Surrogate-model predictions

{"formula": "VSi2(0001) (C40 type)/Re(0001) interface", "xc": "ML-r²SCAN+rVV10", "remark": "this method has passed no lab check, and failed one on pairs that react", "work of interfacial separation per unit area [J/m²]": 4.9}
{"formula": "P63/mmc MnTe(10-12) on P-3m1 CaMg2Bi2(0001)", "xc": "ML-r²SCAN+rVV10", "interface separation energy [J/m²]": 0.7}